Surrogate-model predictions for materials that may not exist (not first-principles results)

[ML-r2SCAN+rVV10 shifted to the HSE06 gap] Ga4ZnCs6Si3Te10As4 (P1): n_c(589 nm) = 2.83
[ML-r2SCAN shifted to the HSE06 gap] K2Zn5As4 (P21): n_c(589 nm) = 3.92